{"formula": "BaHfSb2", "sg": "R-3m", "xc": "ML-DFT-r2SCAN", "Re ε_r at 633 nm wavelength": 2.8}
{"formula": "Y2MoRh9", "sg": "P4/mmm", "xc": "ML-DFT-r2SCAN", "Re ε_r at 633 nm wavelength": -14.6}
{"formula": "Co15Ni2Sn", "sg": "Cmcm", "xc": "ML-DFT-r2SCAN", "Re ε_r at 633 nm wavelength": -9.6}
{"formula": "LaAu8Bi3", "sg": "P3m1", "xc": "ML-DFT-r2SCAN", "Re ε_r at 633 nm wavelength": -3.0}
{"formula": "Pt5ZrAs", "sg": "P4/mmm", "xc": "ML-DFT-r2SCAN", "Re ε_r at 633 nm wavelength": 10.7}
{"formula": "SrCa2Zn3CdAu8", "sg": "C2/m", "xc": "ML-DFT-r2SCAN", "Re ε_r at 633 nm wavelength": -12.8}
{"formula": "MnBe2B2", "sg": "P-6m2", "xc": "ML-DFT-r2SCAN", "Re ε_r at 633 nm wavelength": 2.9}
{"formula": "Ba4PdSi3", "sg": "I-43m", "xc": "ML-DFT-r2SCAN", "Re ε_r at 633 nm wavelength": 4.9}